Rough figures, taken from calculations and perturbed at random.

We report the approximate r2SCAN+rVV10 work of separation for tetragonal TaO2 (110) on tetragonal SrAu2O4 (112) (remark: this method failed a lab check: work of separation) as 3.4 J/m².
For a system consisting of cubic ScF3 (100) on tetragonal Ga2Te5 (121), the approximate r2SCAN+rVV10 work of separation is about 0.34 J/m².
For I-42d MgGeP2(100) on Cmcm Ta3N5(110), approximate r2SCAN+rVV10 gives the work of separation as about 1.20 J/m².
If you need the work of separation for Cr (110) deposited on AlF3 (01−12) (rhombohedral trifluoride structure) (remark: this method failed a lab check: a work of adhesion's change between two substrates), approximate r2SCAN+rVV10 gives 1.0 J/m².
The short answer is that the approximate r2SCAN+rVV10 work of separation for α-Al (111) on monoclinic CoGe (100) is about 2.6 J/m².
In approximate r2SCAN+rVV10, the work of separation associated with Fm-3m RbH(100) on F-43m ZnS(100) is about 1.13 J/m².
According to approximate r2SCAN+rVV10, the work of separation for cubic Ir (100) on orthorhombic SrHfO3 (101) (remark: this method failed a lab check: work of separation) equals 2.26 J/m².
Q: What is the approximate r2SCAN+rVV10 work of separation for tetragonal MoSi2 (101) on rhombohedral Bi2Se3 (0001) (remark: this method failed a lab check: work of separation)? A: about 0.88 J/m².
In the case of rhombohedral RbLaSe2 (10-14) on tetragonal SnF4 (001), the work of separation from approximate r2SCAN+rVV10 is 0.94 J/m².
For reference, the approximate r2SCAN+rVV10 work of separation for Fm-3m NbN(100) on Pm-3m Ni3Si(100) is 3.65 J/m².
The approximate r2SCAN+rVV10 number for the work of separation of cubic RuAl (110) on kagome CoSn (10-10) is 3.12 J/m².
In approximate r2SCAN+rVV10, the work of separation associated with bilayer TiNbS4 (remark: this method failed a lab check: work of separation) is 0.5 J/m².
Estimated work of separation for tetragonal BiOF (001) on rhombohedral MoS2 (0001) (approximate r2SCAN+rVV10): about 0.30 J/m².
The value we adopt for the approximate r2SCAN+rVV10 work of separation of bilayer InTeI is 0.49 J/m².
With the approximate r2SCAN+rVV10 functional, the work of separation for R-3m Bi3Se4(0001) on R-3 ZnSnF6(01-12) (remark: this method failed a lab check: work of separation) works out to about 0.2 J/m².
